Predictions of a model fitted to DFT for known or invented materials.

## TaSc₃N₄ in Cmmm
ML-r²SCAN results
bulk resistivity at room temperature: 19 μΩ cm

## InNi₂Y in Fm-3m
ML-r²SCAN results
bulk resistivity at room temperature: 21 μΩ cm

## Ho3Pd4Ag4 in Immm
ML-r²SCAN results
bulk resistivity at room temperature: 17 μΩ cm

## Zr₄TeSe₃ in Cm
ML-r²SCAN results
bulk resistivity at room temperature: 91 μΩ cm

## VGaBRuRh₂ in P4mm
ML-PBEsol results
bulk resistivity at room temperature: 30 μΩ cm

## RhMn₃N in Pm-3m
ML-PBEsol results
bulk resistivity at room temperature: 56 μΩ cm

## Ti₄LaC₃ in P6₃/mmc
ML-PBEsol results
bulk resistivity at room temperature: 37 μΩ cm

## TiTaSb in P3m1
ML-PBEsol + SOC results
bulk resistivity at room temperature: 43 μΩ cm

## BaIO3 in Pm-3m
ML-r²SCAN results
bulk resistivity at room temperature: 33 μΩ cm

## RuZrSi in Pnma
ML-r²SCAN results
bulk resistivity at room temperature: 71 μΩ cm

## Hf₃Al₃Zn₃Si₂Ni in F-43m
ML-r²SCAN results
bulk resistivity at room temperature: 26 μΩ cm

## YbPdHf in P-62m
ML-PBEsol + SOC results
bulk resistivity at room temperature: 73 μΩ cm

## Sr3In4Ga in Cmcm
ML-r²SCAN results
bulk resistivity at room temperature: 54 μΩ cm

## CsIr2O6 in Fd-3m
ML-r²SCAN results
bulk resistivity at room temperature: 87 μΩ cm

## Sn₃Ni in Cmcm
ML-r²SCAN results
bulk resistivity at room temperature: 17 μΩ cm

## Li₄Si₃N₅ in Pmm2
ML-r²SCAN results
bulk resistivity at room temperature: 23 μΩ cm